Machine-learning estimates, not calculations

crystal; space group; case; theory; E_b (positive means attraction) for (Se_O–Li_i)[5+] formed from Se_O[4+] + Li_i[1+] [eV]
monoclinic HfO2; P21/c; Se on O's site next to interstitial Li; ML-estimated hybrid DFT (HSE06); -0.5